# A fitted model's guesses (not simulated directly)

non-crystalline 53.8Ta2O5·33.8ZrO2·12.3TiO2 / ML-r2SCAN+rVV10 (remark: a learned potential made the glass) / formation energy -3.18 eV/atom